Surrogate-model predictions

{"formula": "β-SiC", "case": "interstitial Li next to interstitial Ni", "xc": "ML-HSE06", "remark": "shallow levels aren't counted", "thermodynamic charge transition level (+2/+1) from the valence band [eV]": 0.37}
{"formula": "monoclinic HfO2", "sg": "P21/c", "case": "interstitial F next to interstitial Li", "xc": "surrogate HSE06", "remark": "shallow levels aren't counted", "ε(0/-2) referenced to the valence band edge [eV]": 5.68}
{"formula": "α-Al2O3", "sg": "R-3c", "case": "nearest-neighbour configuration of Sb substituting for Al and the Zr-on-Al substitution", "xc": "ML-predicted HSE06", "remark": "shallow levels aren't counted", "E(-1/-2) − E_VBM [eV]": 7.13}
{"formula": "bulk hexagonal BN", "case": "substitutional F on the N site adjacent to substitutional Ta on the B site", "xc": "ML-HSE06", "remark": "shallow levels aren't counted", "+3/+2 level relative to the VBM [eV]": 0.76}
{"formula": "wurtzite AlN", "case": "substitutional B on the Al sublattice paired with Fe substituting for Al", "xc": "estimated HSE06", "remark": "shallow levels aren't counted", "+1/0 charge-state transition energy above the VBM [eV]": 0.71}
{"formula": "InGaZnO4", "sg": "P2/m", "case": "Mg substituting for Zn beside an Al atom occupying an In site, an ordered alloy", "xc": "estimated HSE06", "remark": "shallow levels aren't counted", "energy of the +1/0 transition above the valence band top [eV]": 0.06}
{"formula": "monoclinic ZrO2", "case": "O_Zr-Sr_Zr pair", "xc": "ML-HSE06", "remark": "shallow levels aren't counted", "thermodynamic -2/-3 level above the valence band [eV]": 3.66}
{"formula": "HfZrO4", "sg": "Pc", "case": "substitutional W on the Zr sublattice beside Ge on the Zr site, an ordered alloy", "xc": "ML-HSE06", "remark": "shallow levels aren't counted", "-2/-3 ionization level above the VBM [eV]": 5.03}
{"formula": "rutile SnO2", "sg": "P42/mnm", "case": "nearest-neighbour pair of As on the Sn sublattice and one Fe atom in place of a host Sn atom", "xc": "ML-predicted HSE06", "remark": "shallow levels aren't counted", "+2/+1 thermodynamic level (from VBM) [eV]": 0.64}
{"formula": "wurtzite GaN", "case": "N vacancy and interstitial Ga on neighbouring sites", "xc": "ML-HSE06", "remark": "shallow levels aren't counted", "E(+3/+2) − E_VBM [eV]": 1.19}
{"formula": "β-Ga2O3", "case": "Ge on Ga's site next to Se on O's site", "xc": "estimated HSE06", "remark": "shallow levels aren't counted", "ε(+5/+3) above the valence band maximum [eV]": 0.4}
{"formula": "low quartz (silica)", "case": "complex of a S atom occupying an O lattice site and a vanadium interstitial", "xc": "ML-predicted hybrid DFT (HSE06)", "remark": "shallow levels aren't counted", "(2+/+) double donor level above the valence band [eV]": 3.15}
{"formula": "quartz-type GeO2", "case": "complex of a Mg_Ge substitution and interstitial nitrogen", "xc": "ML-HSE06", "remark": "shallow levels aren't counted", "ε(-1/-2) referenced to the valence band edge [eV]": 4.86}
{"formula": "anatase TiO2", "sg": "I41/amd", "case": "lutetium on the titanium site next to nitrogen at an oxygen site", "xc": "ML-HSE06", "remark": "shallow levels aren't counted", "+4/+1 thermodynamic level (from VBM) [eV]": 2.25}
{"formula": "cubic Sc2O3", "sg": "Ia-3", "case": "Sb_Sc substitution beside carbon substituting for scandium", "xc": "ML-HSE06", "remark": "shallow levels aren't counted", "ε(+3/+1) above the valence band maximum [eV]": 3.12}
{"formula": "bixbyite In2O3", "case": "nearest-neighbor pair of Si in place of one In atom and a Cu atom occupying an In site", "xc": "surrogate HSE06", "remark": "shallow levels aren't counted", "transition level above valence band (+1/0) [eV]": 1.1}